Machine-learning estimates, not calculations

* zircon-type ZrSiO₄, chlorine–vacancy complex (Cl(O)–V(Zr)): estimated HSE06 binding energy (positive if they attract) (between neutral defects) 7.09 eV
* zinc-blende CdTe, strontium–carbon complex (Sr(Cd)–Cᵢ): ML-estimated HSE06 (remark: shallow levels aren't counted) transition level above valence band (+2/0) 0.5 eV
* β-Ga₂O₃ (C2/m), aluminum–yttrium complex (Al(Ga)–Y(Ga)): ML-predicted HSE06 binding energy (positive if they attract) (between neutral defects) 0.04 eV
* diamond cubic Si (Fd-3m), interstitial H next to interstitial Mn: ML-predicted HSE06 binding energy (positive if they attract) (H_i(-1) + Mn_i(+1) → H_i–Mn_i(0)) 1.9 eV
* wurtzite ZnO (P6₃mc), V(Zn)-mediated Mn(Zn) diffusion, charge state -1: surrogate HSE06 migration barrier 1.4 eV
* zinc-blende ZnTe (F4̄3m), silicon diffusing interstitially, charge state -2: surrogate r2SCAN migration barrier 0.84 eV
* zinc-blende GaP, fluorine–vacancy complex (F(P)–V(Ga)): surrogate HSE06 binding energy (positive if they attract) (between neutral defects) 3.7 eV
* 2H-WS₂ (P6₃/mmc), molybdenum–rhenium complex (Mo(W)–Re(W)): estimated HSE06 (remark: shallow levels aren't counted) transition level below conduction band (0/-1) 0 eV
* β-Si3N4 (P63/m), La on Si's site next to Ti on Si's site: estimated HSE06 binding energy (positive if they attract) (La_Si(+1) + Ti_Si(0) → La_Si–Ti_Si(+1)) 0.54 eV
* BN (F-43m), Sr migration by the vacancy mechanism, zinc-blende, on B's site, paired with a vacancy of B, charge -4: ML-predicted r2SCAN migration barrier 3.74 eV
* wurtzite GaN (P6₃mc), calcium–yttrium complex (Ca(Ga)–Y(Ga)): ML-HSE06 (remark: shallow levels aren't counted) transition level above valence band (+1/0) 0.11 eV
* m-HfO₂, indium–nitrogen complex (In(Hf)–Nᵢ): surrogate HSE06 (remark: shallow levels aren't counted) transition level above valence band (+3/+2) 0.12 eV
* 4H-SiC (P6₃mc), arsenic–ruthenium complex (As(Si)–Ru(C)): estimated HSE06 binding energy (positive if they attract) (As_Si(+1) + Ru_C(-1) → As_Si–Ru_C(0)) 1.34 eV
* tetragonal HfSiO₄ (I4₁/amd), carbon–yttrium complex (C(O)–Y(Si)): surrogate HSE06 binding energy (positive if they attract) (C_O(+4) + Y_Si(-1) → C_O–Y_Si(+3)) 3.6 eV
* c-BAs, silicon–tantalum complex (Si(B)–Ta(B)): estimated HSE06 binding energy (positive if they attract) (Si_B(+1) + Ta_B(+2) → Si_B–Ta_B(+3)) -0.78 eV
* zinc-blende GaAs, calcium–molybdenum complex (Ca(Ga)–Mo(Ga)): surrogate HSE06 (remark: shallow levels aren't counted) transition level above valence band (+1/0) 0.49 eV
* anatase (TiO₂), iron–cobalt complex (Fe(Ti)–Coᵢ): ML-estimated HSE06 (remark: shallow levels aren't counted) transition level above valence band (+1/0) 2.98 eV
* zinc-blende ZnS (F4̄3m), palladium diffusing interstitially, charge state +2: ML-HSE06 migration barrier 0.72 eV
* fluorite CaF₂, vacancy–carbon complex (V(Ca)–Cᵢ): ML-HSE06 binding energy (positive if they attract) (Fermi level at the conduction band's bottom) -0.76 eV
* orthorhombic Si₂N₂O (Cmc2₁), beryllium–magnesium complex (Be(Si)–Mg(Si)): ML-predicted HSE06 binding energy (positive if they attract) (Be_Si(-1) + Mg_Si(0) → Be_Si–Mg_Si(-1)) 1.37 eV
* zinc-blende Si₀.₅Ge₀.₅, aluminum–potassium complex (Al(Ge)–Kᵢ), an ordered alloy: surrogate HSE06 binding energy (positive if they attract) (between neutral defects) 1.57 eV
* monoclinic ordered Hf₀.₅Zr₀.₅O₂ (Pc), strontium–titanium complex (Sr(Hf)–Ti(Hf)), an ordered alloy: surrogate HSE06 binding energy (positive if they attract) (Sr_Hf(-2) + Ti_Hf(0) → Sr_Hf–Ti_Hf(-2)) 0.35 eV
* rock-salt MgO (Fm3̄m), sulfur diffusing interstitially, charge state -2: ML-predicted r2SCAN migration barrier 1.88 eV
* CuAu-I ordered InGaAs2 (P-4m2), Ag on Ga's site next to Zn on Ga's site, an ordered alloy: surrogate HSE06 binding energy (positive if they attract) (Ag_Ga(-1) + Zn_Ga(-1) → Ag_Ga–Zn_Ga(-2)) -0.2 eV
* GaSb (F-43m), Mn migration by the interstitial mechanism, zinc-blende, charge 0: ML-estimated HSE06 migration barrier 0.36 eV
* hexagonal La2O3 (P-3m1), Zr on La's site next to interstitial F: ML-HSE06 binding energy (positive if they attract) (Zr_La(+1) + F_i(0) → Zr_La–F_i(+1)) 0.39 eV
* wurtzite BeO, rhenium–silicon complex (Re(Be)–Si(Be)): ML-estimated HSE06 binding energy (positive if they attract) (Re_Be(-2) + Si_Be(0) → Re_Be–Si_Be(-2)) 1.63 eV
* bixbyite In₂O₃ (Ia3̄), phosphorus diffusing interstitially, charge state +3: estimated r2SCAN migration barrier 1.61 eV
* diamond (C), chlorine–fluorine complex (Clᵢ–Fᵢ): ML-HSE06 binding energy (positive if they attract) (Cl_i(0) + F_i(-1) → Cl_i–F_i(-1)) 1.21 eV
* bixbyite Y₂O₃ (Ia3̄), germanium diffusing interstitially, charge state +2: surrogate r2SCAN migration barrier 1.52 eV
* m-ZrO₂, gallium–iodine complex (Ga(Zr)–I(O)): ML-HSE06 binding energy (positive if they attract) (between neutral defects) 5.66 eV
* wurtzite AlN (P6₃mc), V(Al)-mediated Li(Al) diffusion, charge state -5: estimated HSE06 migration barrier 2.12 eV